# A fitted model's guesses for possibly hypothetical materials

Within ML-DFT (r2SCAN), a-Al2O3 covered by PtSi3, interfacial oxygen 2 nm⁻² (remark: a learned potential made the glass; this method failed a lab check) is found to have an effective work function of the metal on the dielectric of 4.12 eV.